Wherever a method is named below, the value is a machine-learned estimate of what it would give, not a calculation or measurement. Some random noise has been added.

The ML-predicted r²SCAN relaxed separation work for LaScO₃(001) covered first with 3.6e14 Al atoms per square centimetre and then with Ag(111) (remark: not checked against measurements) is about 0.9 J/m^2.
According to ML-predicted r²SCAN, the relaxed separation work (lower of the values for leaving the impurity on the film or on the substrate) for baddeleyite-structured HfO₂(001) coated with Ta(110), with 10.1 atoms of F per square nanometre at the boundary (remark: not checked against measurements) equals 0.98 J/m^2.
Entry for a layer of Al₃Sc(111) on a substrate of B-terminated VB₂(0001) with 12.1 atoms of Cl per square nanometre sandwiched between them (remark: not checked against measurements): ML-predicted r²SCAN relaxed separation work = 0.0 J/m^2.
The work of separation (relaxed, with the impurity staying on whichever surface gives the lower energy) obtained with ML-predicted r²SCAN for Al₃Sc(111) on Ta₂C(0001) with N impurities at 1.0e15 cm⁻² where the two meet (remark: not checked against measurements) is 2.31 J/m^2.
Using ML-predicted r²SCAN, we find that the relaxed film-substrate work of separation for the Sn(100)/HfGeO₄(001) stack with H impurities at 2.1e14 cm⁻² between the layers (remark: not checked against measurements) is about 0.2 J/m^2.
The predicted relaxed work of separation for Mo(110) in contact with NaCl(110) across an interface containing 9.1 atoms/nm² of N (remark: this method failed a lab check: a work of adhesion's change between two substrates), using ML-predicted r²SCAN+rVV10, is about 0.6 J/m^2.
